Properties predicted by machine learning (not first-principles results)

* monoclinic BiSr2SbO6 [P21/c]: ML-r2SCAN electron polaron mass 0.7 m_0
* Bi2Zr6O15 [P21], at 300 K: ML-r2SCAN median mean free path of heat-carrying phonons 11 nm
* monoclinic AlLaFr6H12 [Cc]: ML-r²SCAN shifted to the HSE06 gap predicted absorption onset energy minus bandgap 0.18 eV
* trigonal MoSnLiF6 [P-31c]: ML-r²SCAN+U+rVV10 magnetic polarization J 0.27 T